Neural-network predictions for materials that may not exist (not simulated directly)

Task: estimate the ML-HSE06 + spin-orbit coupling result for the junction between In<sub>0.4375</sub>Al<sub>0.375</sub>Ga<sub>0.1875</sub>As and In<sub>0.3125</sub>Al<sub>0.6875</sub>As<sub>0.875</sub>Sb<sub>0.125</sub>, pseudomorphic on InP(110) (remark: this method failed a lab check).
Answer: hole barrier from the first layer into the second -0.04 eV

Task: estimate the ML-HSE06 + spin-orbit coupling result for the junction between Ga<sub>0.625</sub>In<sub>0.375</sub>As and In<sub>0.125</sub>Al<sub>0.1875</sub>Ga<sub>0.6875</sub>As, pseudomorphic on InP(001) (remark: this method failed a lab check).
Answer: hole barrier from the first layer into the second 0.02 eV

Task: estimate the ML-HSE06 + spin-orbit coupling result for the junction between GaAs and GaP<sub>0.1875</sub>As<sub>0.8125</sub>, pseudomorphic on In<sub>0.25</sub>Al<sub>0.75</sub>As(001) (remark: this method failed a lab check).
Answer: hole barrier from the first layer into the second 0.03 eV

Q: What does ML-HSE06 + spin-orbit coupling give for the junction between GaSb<sub>0.5</sub>As<sub>0.5</sub> and AlSb<sub>0.875</sub>As<sub>0.125</sub>, pseudomorphic on InP(001) (remark: this method failed a lab check)?
A: The hole barrier from the first layer into the second is 0.08 eV.

Q: What does ML-HSE06 + spin-orbit coupling give for the junction between In<sub>0.4375</sub>Al<sub>0.1875</sub>Ga<sub>0.375</sub>As<sub>0.5</sub>Sb<sub>0.5</sub> and Hg<sub>0.25</sub>Cd<sub>0.75</sub>S<sub>0.125</sub>Se<sub>0.875</sub>, pseudomorphic on GaAs<sub>0.6875</sub>Sb<sub>0.3125</sub>(001) (remark: this method failed a lab check)?
A: The hole barrier from the first layer into the second is 1.05 eV.

Task: estimate the ML-HSE06 + spin-orbit coupling result for the junction between Cd<sub>0.4375</sub>Mg<sub>0.5625</sub>S<sub>0.9375</sub>Se<sub>0.0625</sub> and GaSb<sub>0.9375</sub>As<sub>0.0625</sub>, pseudomorphic on GaAs(001) (remark: this method failed a lab check).
Answer: hole barrier from the first layer into the second -2.49 eV

Task: estimate the ML-HSE06 + spin-orbit coupling result for the junction between In<sub>0.1875</sub>Al<sub>0.0625</sub>Ga<sub>0.75</sub>As and GaSb, pseudomorphic on In<sub>0.875</sub>Al<sub>0.125</sub>Sb(001) (remark: this method failed a lab check).
Answer: hole barrier from the first layer into the second -0.17 eV

Q: What does ML-HSE06 + spin-orbit coupling give for the junction between Hg<sub>0.3125</sub>Zn<sub>0.3125</sub>Cd<sub>0.375</sub>S<sub>0.1875</sub>Se<sub>0.8125</sub> and Al<sub>0.0625</sub>Ga<sub>0.9375</sub>As<sub>0.5625</sub>Sb<sub>0.4375</sub>, pseudomorphic on InP(001) (remark: this method failed a lab check)?
A: The hole barrier from the first layer into the second is -0.94 eV.

Task: estimate the ML-HSE06 + spin-orbit coupling result for the junction between Al<sub>0.375</sub>Ga<sub>0.625</sub>As<sub>0.5625</sub>Sb<sub>0.4375</sub> and Ga<sub>0.4375</sub>In<sub>0.5625</sub>As, pseudomorphic on InP(001) (remark: this method failed a lab check).
Answer: hole barrier from the first layer into the second 0.18 eV

Task: estimate the ML-HSE06 + spin-orbit coupling result for the junction between Hg<sub>0.6875</sub>Cd<sub>0.3125</sub>S<sub>0.0625</sub>Se<sub>0.9375</sub> and Cd<sub>0.5625</sub>Mg<sub>0.4375</sub>S<sub>0.25</sub>Se<sub>0.75</sub>, pseudomorphic on CdSe<sub>0.6875</sub>Te<sub>0.3125</sub>(001) (remark: this method failed a lab check).
Answer: hole barrier from the first layer into the second 0.66 eV

Q: What does ML-HSE06 + spin-orbit coupling give for In0.5Al0.5As0.5625P0.4375/GaAs0.375P0.625 on In0.25Al0.75As(001) (remark: this method failed a lab check)?
A: The hole barrier from the first layer into the second is -0.39 eV.

Q: What does ML-HSE06 + spin-orbit coupling give for the junction between Ga<sub>0.1875</sub>Al<sub>0.8125</sub>P and ZnSe, pseudomorphic on AlP(001) (remark: this method failed a lab check)?
A: The hole barrier from the first layer into the second is -0.15 eV.